ML estimates for possibly hypothetical materials (not calculations)

crystal; symmetry; theory; static dielectric constant ε0
BaSrAg2Se2F2; P4mm; ML-r2SCAN meta-GGA; 15.4
ZnSr4O5; Pmn2_1; ML-r²SCAN and HSE06; 14.6
C10H20O2Si; P-1; ML-r2SCAN meta-GGA; 3.62
SnNiO3; R3c; ML-r2SCAN meta-GGA; 11.3
In2Mg2Te5; P-3m1; ML-r²SCAN and r²SCAN+rVV10; 14.6
Ag5Ho5Se6S4; Cc; ML-r2SCAN meta-GGA; 18.4
WYBaRbO6; F-43m; ML-r²SCAN and HSE06; 34.3
Sr3PN; Imma; ML-r²SCAN and r²SCAN+rVV10; 30.2